* Ba3Al on amorphous SiO2: ML-DFT (r2SCAN) (remark: a learned potential made the glass; this method failed a lab check) EWF 2.8 eV
* VHf/a-HfO₂: ML-DFT (r2SCAN) (remark: a learned potential made the glass; this method failed a lab check) EWF 3.5 eV
* largely disordered Au3Ca on amorphous Al2O3: ML-DFT (r2SCAN) (remark: a learned potential made the glass; this method failed a lab check) EWF 4.0 eV
* crystalline ZrAlN₂/a-HfO₂: ML-DFT (r2SCAN) (remark: a learned potential made the glass; this method failed a lab check) EWF 3.4 eV